Learned estimates of DFT results (not simulated directly).

We ran ML-r²SCAN shifted to the HSE06 gap on monoclinic BaLa4Si4O15 (C2/m) and found that its refractive index n (λ → ∞) is 1.78.

When trigonal NaInW2O8 (P-3m1) is calculated with ML-r²SCAN shifted to the HSE06 gap, the refractive index n (λ → ∞) is 1.77.

When triclinic Ge18H20Ag2N4O6S2 (P-1) is calculated with ML-r²SCAN+rVV10 shifted to the HSE06 gap, the refractive index n (λ → ∞) is 2.23.

We ran ML-r²SCAN shifted to the HSE06 gap on monoclinic Cu2CrHf2S6 (C2/m) and found that its refractive index n (λ → ∞) is 3.04.

We ran ML-r²SCAN shifted to the HSE06 gap on tetragonal Na6WN4 (P4_2/nmc) and found that its refractive index n (λ → ∞) is 2.02.

When triclinic Mg4Sr2Y3V3O18 (P-1) is calculated with ML-r²SCAN shifted to the HSE06 gap, the refractive index n (λ → ∞) is 1.95.

When orthorhombic Ba2Mn2O5 (Pbam) is calculated with ML-r²SCAN+U shifted to the HSE06 gap, the refractive index n (λ → ∞) is 2.23.

We ran ML-r²SCAN shifted to the HSE06 gap+SOC on Y3ScS6 (R-3) and found that its refractive index n (λ → ∞) is 2.35.

When orthorhombic Sn2HgI2Cl2 (Fmm2) is calculated with ML-r²SCAN shifted to the HSE06 gap+SOC, the refractive index n (λ → ∞) is 2.68.

When trigonal KMnNpO6 (P312) is calculated with ML-r²SCAN shifted to the HSE06 gap, the refractive index n (λ → ∞) is 2.07.

When triclinic Cu3(SeO3)Cl3 (P-1) is calculated with ML-r²SCAN shifted to the HSE06 gap, the refractive index n (λ → ∞) is 2.31.

We ran ML-r²SCAN shifted to the HSE06 gap on cubic KBC3ClF9 (P2_13) and found that its refractive index n (λ → ∞) is 1.439.

We ran ML-r²SCAN+U shifted to the HSE06 gap on orthorhombic Lu3CrBi7RuO12 (Cmmm) and found that its refractive index n (λ → ∞) is 2.75.

We ran ML-r²SCAN shifted to the HSE06 gap on tetragonal Cs3MnH5 (I4/mcm) and found that its refractive index n (λ → ∞) is 1.74.

We ran ML-r²SCAN+rVV10 shifted to the HSE06 gap on MnSn4O4(PO4)5 (P1) and found that its refractive index n (λ → ∞) is 1.87.

When tetragonal Na2CaP4O12 (P4/nbm) is calculated with ML-r²SCAN shifted to the HSE06 gap, the refractive index n (λ → ∞) is 1.584.

We ran ML-r²SCAN+U shifted to the HSE06 gap on orthorhombic Na2GaCrF8 (Cmmm) and found that its refractive index n (λ → ∞) is 1.425.

We ran ML-r²SCAN+rVV10 shifted to the HSE06 gap on triclinic N4H8AsOPSe2 (P-1) and found that its refractive index n (λ → ∞) is 2.04.

When monoclinic Cs4Tc6Se13 (C2/c) is calculated with ML-r²SCAN+rVV10 shifted to the HSE06 gap, the refractive index n (λ → ∞) is 2.95.

When triclinic AgInO(AsO4) (P-1) is calculated with ML-r²SCAN shifted to the HSE06 gap, the refractive index n (λ → ∞) is 2.13.

When orthorhombic Cs2Al2Ag2Te3Se2 (Pmmm) is calculated with ML-r²SCAN+rVV10 shifted to the HSE06 gap, the refractive index n (λ → ∞) is 2.37.

When Rb6U2Mo4O21 (P-1) is calculated with ML-r²SCAN shifted to the HSE06 gap+SOC, the refractive index n (λ → ∞) is 1.79.

We ran ML-r²SCAN shifted to the HSE06 gap on tetragonal SrZn2F6 (P4_2/mnm) and found that its refractive index n (λ → ∞) is 1.463.

When rock-salt-derived Mg2NbN3 (C2/m) is calculated with ML-r²SCAN shifted to the HSE06 gap, the refractive index n (λ → ∞) is 2.79.